Formula; Symmetry; Functional; Effective mass of electrons [m₀]
Na3Gd(CO3)3; Ama2; ML-r2SCAN; 18
MnSrCa2Se4; #10; ML-r2SCAN+rVV10; 0.5